Surrogate-model predictions for real and hypothetical materials (not first-principles results)

Calculations on the MgS$_{0.5625}$Se$_{0.3125}$Te$_{0.125}$/In$_{0.125}$Al$_{0.625}$Ga$_{0.25}$As$_{0.625}$Sb$_{0.375}$ heterojunction on a (110) InP substrate with ML-HSE06 + SOC (remark: this method failed a lab check) yield a ΔE$_c$ (In$_{0.125}$Al$_{0.625}$Ga$_{0.25}$As$_{0.625}$Sb$_{0.375}$ relative to MgS$_{0.5625}$Se$_{0.3125}$Te$_{0.125}$) of 0.02 eV.

With ML-HSE06 + SOC, we obtain for the GaSb/In$_{0.125}$Al$_{0.1875}$Ga$_{0.6875}$As heterojunction on a (001) InAs substrate (remark: this method failed a lab check) a ΔE$_c$ (In$_{0.125}$Al$_{0.1875}$Ga$_{0.6875}$As relative to GaSb) of -0.59 eV.

Calculations on AlAs/Al0.875Ga0.125As0.5P0.5 on GaAs(001) with ML-HSE06 + SOC (remark: this method failed a lab check) yield a ΔE$_c$ (Al$_{0.875}$Ga$_{0.125}$As$_{0.5}$P$_{0.5}$ relative to AlAs) of -0.17 eV.

Calculations on the In$_{0.5}$Ga$_{0.5}$As$_{0.25}$P$_{0.75}$/Si$_{0.03125}$Ge$_{0.96875}$ heterojunction on a (001) Si substrate with ML-HSE06 + SOC (remark: this method failed a lab check) yield a ΔE$_c$ (Si$_{0.03125}$Ge$_{0.96875}$ relative to In$_{0.5}$Ga$_{0.5}$As$_{0.25}$P$_{0.75}$) of 0.05 eV.

With ML-HSE06 + SOC, we obtain for In0.625Al0.375As/In0.1875Ga0.8125Sb on InP(001) (remark: this method failed a lab check) a ΔE$_c$ (In$_{0.1875}$Ga$_{0.8125}$Sb relative to In$_{0.625}$Al$_{0.375}$As) of 0.40 eV.

Calculations on the Ge/AlP heterojunction on a (110) AlAs$_{0.875}$P$_{0.125}$ substrate with ML-HSE06 + SOC (remark: this method failed a lab check) yield a ΔE$_c$ (AlP relative to Ge) of -0.28 eV.

Calculations on the InP/AlAs$_{0.875}$Sb$_{0.125}$ heterojunction on a (001) InP substrate with ML-HSE06 + SOC (remark: this method failed a lab check) yield a ΔE$_c$ (AlAs$_{0.875}$Sb$_{0.125}$ relative to InP) of 0.36 eV.

Calculations on In0.6875Ga0.3125As/InAs0.1875P0.25Sb0.5625 on GaSb(001) with ML-HSE06 + SOC (remark: this method failed a lab check) yield a ΔE$_c$ (InAs$_{0.1875}$P$_{0.25}$Sb$_{0.5625}$ relative to In$_{0.6875}$Ga$_{0.3125}$As) of 0.39 eV.

Calculations on the In$_{0.125}$Al$_{0.75}$Ga$_{0.125}$As/Ge heterojunction on a (001) In$_{0.5625}$Ga$_{0.4375}$P substrate with ML-HSE06 + SOC (remark: this method failed a lab check) yield a ΔE$_c$ (Ge relative to In$_{0.125}$Al$_{0.75}$Ga$_{0.125}$As) of -0.26 eV.

With ML-HSE06 + SOC, we obtain for the In$_{0.4375}$Ga$_{0.5625}$As/In$_{0.125}$Al$_{0.875}$P$_{0.5625}$Sb$_{0.4375}$ heterojunction on a (001) InP substrate (remark: this method failed a lab check) a ΔE$_c$ (In$_{0.125}$Al$_{0.875}$P$_{0.5625}$Sb$_{0.4375}$ relative to In$_{0.4375}$Ga$_{0.5625}$As) of 0.64 eV.

Calculations on the Al$_{0.25}$Ga$_{0.75}$As$_{0.75}$P$_{0.25}$/Al$_{0.3125}$Ga$_{0.6875}$As heterojunction on a (001) Si$_{0.5}$Ge$_{0.5}$ substrate with ML-HSE06 + SOC (remark: this method failed a lab check) yield a ΔE$_c$ (Al$_{0.3125}$Ga$_{0.6875}$As relative to Al$_{0.25}$Ga$_{0.75}$As$_{0.75}$P$_{0.25}$) of -0.02 eV.

With ML-HSE06 + SOC, we obtain for the In$_{0.75}$Al$_{0.25}$P/In$_{0.3125}$Al$_{0.3125}$Ga$_{0.375}$As$_{0.125}$P$_{0.875}$ heterojunction on a (001) In$_{0.5625}$Ga$_{0.4375}$P substrate (remark: this method failed a lab check) a ΔE$_c$ (In$_{0.3125}$Al$_{0.3125}$Ga$_{0.375}$As$_{0.125}$P$_{0.875}$ relative to In$_{0.75}$Al$_{0.25}$P) of 0.02 eV.

With ML-HSE06 + SOC, we obtain for In0.75Ga0.25As0.5P0.5/ZnSe0.5Te0.5 on InP(001) (remark: this method failed a lab check) a ΔE$_c$ (ZnSe$_{0.5}$Te$_{0.5}$ relative to In$_{0.75}$Ga$_{0.25}$As$_{0.5}$P$_{0.5}$) of 0.82 eV.

With ML-HSE06 + SOC, we obtain for the In$_{0.8125}$Ga$_{0.1875}$As$_{0.6875}$P$_{0.3125}$/Cd$_{0.3125}$Mg$_{0.6875}$S$_{0.3125}$Se$_{0.6875}$ heterojunction on a (001) InP substrate (remark: this method failed a lab check) a ΔE$_c$ (Cd$_{0.3125}$Mg$_{0.6875}$S$_{0.3125}$Se$_{0.6875}$ relative to In$_{0.8125}$Ga$_{0.1875}$As$_{0.6875}$P$_{0.3125}$) of 0.68 eV.

With ML-HSE06 + SOC, we obtain for the AlAs$_{0.4375}$Sb$_{0.5625}$/ZnTe heterojunction on a (001) InP substrate (remark: this method failed a lab check) a ΔE$_c$ (ZnTe relative to AlAs$_{0.4375}$Sb$_{0.5625}$) of 0.39 eV.

With ML-HSE06 + SOC, we obtain for the In$_{0.5625}$Al$_{0.0625}$Ga$_{0.375}$P/GaAs$_{0.8125}$P$_{0.1875}$ heterojunction on a (001) ZnSe substrate (remark: this method failed a lab check) a ΔE$_c$ (GaAs$_{0.8125}$P$_{0.1875}$ relative to In$_{0.5625}$Al$_{0.0625}$Ga$_{0.375}$P) of -0.02 eV.

With ML-HSE06 + SOC, we obtain for the Mg$_{0.375}$Cd$_{0.125}$Zn$_{0.5}$O/GaN heterojunction on a (10$\bar{1}$0) GaN substrate (remark: this method failed a lab check) a ΔE$_c$ (GaN relative to Mg$_{0.375}$Cd$_{0.125}$Zn$_{0.5}$O) of 0.19 eV.

With ML-HSE06 + SOC, we obtain for the AlAs$_{0.0625}$Sb$_{0.9375}$/AlP heterojunction on a (110) Cd$_{0.875}$Mg$_{0.125}$Se substrate (remark: this method failed a lab check) a ΔE$_c$ (AlP relative to AlAs$_{0.0625}$Sb$_{0.9375}$) of -0.87 eV.

Calculations on the Zn$_{0.875}$Cd$_{0.125}$Se/Al$_{0.75}$Ga$_{0.25}$As$_{0.625}$P$_{0.375}$ heterojunction on a (001) ZnS$_{0.5}$Te$_{0.5}$ substrate with ML-HSE06 + SOC (remark: this method failed a lab check) yield a ΔE$_c$ (Al$_{0.75}$Ga$_{0.25}$As$_{0.625}$P$_{0.375}$ relative to Zn$_{0.875}$Cd$_{0.125}$Se) of 0.19 eV.

Calculations on the In$_{0.25}$Al$_{0.125}$Ga$_{0.625}$As/AlP heterojunction on a (001) Al$_{0.5}$Ga$_{0.5}$P substrate with ML-HSE06 + SOC (remark: this method failed a lab check) yield a ΔE$_c$ (AlP relative to In$_{0.25}$Al$_{0.125}$Ga$_{0.625}$As) of -0.32 eV.

With ML-HSE06 + SOC, we obtain for the In$_{0.375}$Al$_{0.625}$P/In$_{0.25}$Al$_{0.5}$Ga$_{0.25}$As$_{0.9375}$Sb$_{0.0625}$ heterojunction on a (001) GaAs substrate (remark: this method failed a lab check) a ΔE$_c$ (In$_{0.25}$Al$_{0.5}$Ga$_{0.25}$As$_{0.9375}$Sb$_{0.0625}$ relative to In$_{0.375}$Al$_{0.625}$P) of 0.18 eV.

Calculations on the Sn/Si$_{0.5}$Ge$_{0.5}$ heterojunction on a (001) Si substrate with ML-HSE06 + SOC (remark: this method failed a lab check) yield a ΔE$_c$ (Si$_{0.5}$Ge$_{0.5}$ relative to Sn) of -0.04 eV.

Calculations on the AlAs$_{0.3125}$P$_{0.6875}$/In$_{0.375}$Ga$_{0.625}$As$_{0.6875}$Sb$_{0.3125}$ heterojunction on a (001) GaAs substrate with ML-HSE06 + SOC (remark: this method failed a lab check) yield a ΔE$_c$ (In$_{0.375}$Ga$_{0.625}$As$_{0.6875}$Sb$_{0.3125}$ relative to AlAs$_{0.3125}$P$_{0.6875}$) of 0.03 eV.

With ML-HSE06 + SOC, we obtain for the In$_{0.3125}$Al$_{0.125}$Ga$_{0.5625}$As$_{0.25}$P$_{0.75}$/Al$_{0.875}$Ga$_{0.125}$As$_{0.75}$Sb$_{0.25}$ heterojunction on a (110) GaAs substrate (remark: this method failed a lab check) a ΔE$_c$ (Al$_{0.875}$Ga$_{0.125}$As$_{0.75}$Sb$_{0.25}$ relative to In$_{0.3125}$Al$_{0.125}$Ga$_{0.5625}$As$_{0.25}$P$_{0.75}$) of -0.23 eV.

Calculations on Al0.125Ga0.875As/GaAs0.9375P0.0625 on GaAs(110) with ML-HSE06 + SOC (remark: this method failed a lab check) yield a ΔE$_c$ (GaAs$_{0.9375}$P$_{0.0625}$ relative to Al$_{0.125}$Ga$_{0.875}$As) of -0.06 eV.

Calculations on the CdTe/CdO heterojunction on a (001) CdTe substrate with ML-HSE06 + SOC (remark: this method failed a lab check) yield a ΔE$_c$ (CdO relative to CdTe) of -1.23 eV.

Calculations on GaAs/In0.25Ga0.75P on GaP(001) with ML-HSE06 + SOC (remark: this method failed a lab check) yield a ΔE$_c$ (In$_{0.25}$Ga$_{0.75}$P relative to GaAs) of 0.03 eV.

Calculations on In0.1875Ga0.8125As0.75P0.25/AlAs0.625P0.375 on AlAs0.875Sb0.125(001) with ML-HSE06 + SOC (remark: this method failed a lab check) yield a ΔE$_c$ (AlAs$_{0.625}$P$_{0.375}$ relative to In$_{0.1875}$Ga$_{0.8125}$As$_{0.75}$P$_{0.25}$) of 0.05 eV.

With ML-HSE06 + SOC, we obtain for In0.3125Ga0.6875As0.6875P0.3125/Ge on GaAs(001) (remark: this method failed a lab check) a ΔE$_c$ (Ge relative to In$_{0.3125}$Ga$_{0.6875}$As$_{0.6875}$P$_{0.3125}$) of 0.09 eV.

Calculations on AlAs0.8125P0.1875/Al0.5Ga0.5As on In0.125Al0.875Sb(001) with ML-HSE06 + SOC (remark: this method failed a lab check) yield a ΔE$_c$ (Al$_{0.5}$Ga$_{0.5}$As relative to AlAs$_{0.8125}$P$_{0.1875}$) of 0.02 eV.

Calculations on the In$_{0.125}$Ga$_{0.875}$As$_{0.25}$Sb$_{0.75}$/InAs heterojunction on a (001) AlP$_{0.25}$Sb$_{0.75}$ substrate with ML-HSE06 + SOC (remark: this method failed a lab check) yield a ΔE$_c$ (InAs relative to In$_{0.125}$Ga$_{0.875}$As$_{0.25}$Sb$_{0.75}$) of -0.65 eV.

Calculations on the In$_{0.5}$Ga$_{0.5}$P/InP heterojunction on a (001) In$_{0.5}$Al$_{0.5}$P substrate with ML-HSE06 + SOC (remark: this method failed a lab check) yield a ΔE$_c$ (InP relative to In$_{0.5}$Ga$_{0.5}$P) of -0.31 eV.